A fitted model's guesses for materials that may not exist:

Crystal & Method & Remark & Conduction-band offset (second layer minus the first layer) [eV] \\
\hline
Al$_{0.375}$In$_{0.625}$P–Al$_{0.6875}$Ga$_{0.3125}$As$_{0.5625}$P$_{0.4375}$ heterointerface, coherently strained to (110)-oriented Ge & ML-HSE06 with spin–orbit coupling & this method failed a lab check & 0.0 \\
In0.625Al0.375As/Al0.75Ga0.25As0.4375Sb0.5625 on InP(001) & ML-HSE06 with spin–orbit coupling & this method failed a lab check & 0.7 \\
Ga$_{0.125}$Al$_{0.875}$Sb–AlAs heterointerface, coherently strained to (110)-oriented Al$_{0.8125}$Ga$_{0.1875}$As & ML-HSE06 with spin–orbit coupling & this method failed a lab check & 0.3 \\
Ge–Sn$_{0.03125}$Si$_{0.96875}$ heterointerface, coherently strained to (001)-oriented ZnSe & ML-HSE06 with spin–orbit coupling & this method failed a lab check & -0.6 \\
CdS–Zn$_{0.4375}$Cd$_{0.5625}$Se$_{0.1875}$Te$_{0.8125}$ heterointerface, coherently strained to (001)-oriented ZnTe & ML-HSE06 with spin–orbit coupling & this method failed a lab check & 0.6 \\
Zn$_{0.75}$Mg$_{0.25}$O–GaN heterointerface, coherently strained to (0001)-oriented Cd$_{0.125}$Zn$_{0.875}$O & ML-HSE06 with spin–orbit coupling & this method failed a lab check & -0.1 \\
In$_{0.625}$Ga$_{0.375}$As$_{0.25}$P$_{0.75}$–Cd$_{0.4375}$Mg$_{0.5625}$S$_{0.4375}$Se$_{0.5625}$ heterointerface, coherently strained to (001)-oriented InP & ML-HSE06 with spin–orbit coupling & this method failed a lab check & 0.3 \\
In$_{0.25}$Al$_{0.0625}$Ga$_{0.6875}$P–AlP$_{0.8125}$As$_{0.1875}$ heterointerface, coherently strained to (001)-oriented AlP & ML-HSE06 with spin–orbit coupling & this method failed a lab check & -0.5 \\